Surrogate-model predictions

1. SiC [P63mc], C-site S with an adjacent C vacancy, q = 0, 4H: surrogate r2SCAN kinetic barrier to long-range diffusion 3.83 eV